Estimates for ideal, clean interfaces

| Crystal | Functional | Remark | Result |
|---|---|---|---|
| face-centered cubic Ag(100) deposited on C11b TaNi$_{2}$(001) | estimated r²SCAN+rVV10 | - | interface separation energy 2.94 J/m² |
| hexagonal Mg(0001) deposited on cubic ZrIr$_{3}$(100) | estimated r²SCAN+rVV10 | - | interface separation energy 4.09 J/m² |
| Y(0001) bonded to Y-ended YB$_{2}$(0001) (aluminium diboride structure) | estimated r²SCAN+rVV10 | this method has passed no lab check, and failed one on pairs that react | work of interfacial separation per unit area 1.92 J/m² |
| P-3m1 Ag2F(01-11) on P42/mnm ZnF2(100) | estimated r²SCAN+rVV10 | this method failed a lab check: work of separation | interface separation energy 0.6 J/m² |
| orthorhombic Ru$_{4}$Si$_{3}$(010) deposited on fcc Cu(111) | estimated r²SCAN+rVV10 | - | interface separation energy 3.52 J/m² |
| orthorhombic TiGe$_{2}$(010) deposited on tetragonal TaRu(110) | estimated r²SCAN+rVV10 | - | interface separation energy 3.52 J/m² |
| Ir(001) bonded to Ga$_{2}$O$_{3}$(0001) (corundum structure) | estimated r²SCAN+rVV10 | this method failed a lab check: a work of adhesion's change between two substrates | work of interfacial separation per unit area 1.39 J/m² |
| Li(110) bonded to NiGe(210) (MnP structure) | estimated r²SCAN+rVV10 | this method has passed no lab check, and failed one on pairs that react | work of interfacial separation per unit area 2.11 J/m² |
| cubic CoSi(111) deposited on NaCl-type TbTe(100) | estimated r²SCAN+rVV10 | - | interface separation energy 2.08 J/m² |
| cubic FeNi$_{3}$(100) deposited on monoclinic SrAl$_{4}$O$_{7}$(110) | estimated r²SCAN+rVV10 | this method failed a lab check: work of separation | interface separation energy 1.6 J/m² |
| cubic TiC(100) deposited on cubic SrPd$_{2}$(100) | estimated r²SCAN+rVV10 | - | interface separation energy 2.08 J/m² |
| tetragonal MoSi$_{2}$(101) deposited on orthorhombic YSi(010) | estimated r²SCAN+rVV10 | - | interface separation energy 2.82 J/m² |
| Pm-3m MgAu(100) on Pm-3m MgPd(111) | estimated r²SCAN+rVV10 | - | interface separation energy 2.53 J/m² |
| AgMg(110) bonded to MoC(10$\bar{1}$1) (tungsten carbide structure) | estimated r²SCAN+rVV10 | this method has passed no lab check, and failed one on pairs that react | work of interfacial separation per unit area 2.46 J/m² |
| Fm-3m Co2FeSi(110) on P4/nmm PbClF(001) | estimated r²SCAN+rVV10 | this method failed a lab check: work of separation | interface separation energy 0.61 J/m² |
| Pm-3m ErMg(110) on P42/mnm MoO2(001) | estimated r²SCAN+rVV10 | - | interface separation energy 3.46 J/m² |
| rhombohedral BaTiO$_{3}$(11$\bar{2}$0) deposited on orthorhombic HfGeTe$_{4}$(010) | estimated r²SCAN+rVV10 | - | interface separation energy 0.39 J/m² |
| I-4 Zr3Te(101) on P-6m2 TaN(10-11) | estimated r²SCAN+rVV10 | - | interface separation energy 3.32 J/m² |
| tetragonal Ta$_{5}$Ge$_{3}$(110) deposited on cubic LaPd$_{3}$(111) | estimated r²SCAN+rVV10 | - | interface separation energy 3.22 J/m² |
| cubic RbBr(110) deposited on cubic GaSb(110) | estimated r²SCAN+rVV10 | - | interface separation energy 0.23 J/m² |
| tetragonal V$_{3}$B$_{2}$(100) deposited on tetragonal V$_{8}$N(100) | estimated r²SCAN+rVV10 | - | interface separation energy 6.11 J/m² |
| face-centered cubic Au(111) deposited on cubic SrMg(100) | estimated r²SCAN+rVV10 | - | interface separation energy 2.65 J/m² |
| hexagonal Ho(10$\bar{1}$1) deposited on cubic RuAl(110) | estimated r²SCAN+rVV10 | - | interface separation energy 3.54 J/m² |
| C11b TaNi$_{2}$(001) deposited on hexagonal Hf$_{5}$Si$_{3}$(10$\bar{1}$0) | estimated r²SCAN+rVV10 | - | interface separation energy 4.74 J/m² |
| fcc Cu(100) deposited on rhombohedral ScAlCO(10$\bar{1}$1) | estimated r²SCAN+rVV10 | this method failed a lab check: work of separation | interface separation energy 2.02 J/m² |
| hexagonal Ho(0001) deposited on cubic Cu$_{3}$Au(100) | estimated r²SCAN+rVV10 | - | interface separation energy 3.34 J/m² |
| P-4m2 InGaSb2(112) [zincblende (110)] on P-3m1 PtS2(0001) | estimated r²SCAN+rVV10 | - | interface separation energy 0.24 J/m² |
| hexagonal La(0001) deposited on rhombohedral Sr$_{2}$NBr(0001) | estimated r²SCAN+rVV10 | this method failed a lab check: work of separation | interface separation energy 0.92 J/m² |
| orthorhombic BaMgF$_{4}$(010) deposited on cubic ErAuSn(110) | estimated r²SCAN+rVV10 | - | interface separation energy 0.83 J/m² |
| hexagonal YSF(0001) deposited on hexagonal TlInS$_{2}$(0001) | estimated r²SCAN+rVV10 | - | interface separation energy 0.43 J/m² |
| monoclinic TaAs$_{2}$(10$\bar{1}$) deposited on cubic CdSe(100) | estimated r²SCAN+rVV10 | this method failed a lab check: work of separation | interface separation energy 0.86 J/m² |
| tetragonal Y$_{2}$BiO$_{2}$(103) deposited on cubic CuBr(110) | estimated r²SCAN+rVV10 | this method failed a lab check: work of separation | interface separation energy 0.65 J/m² |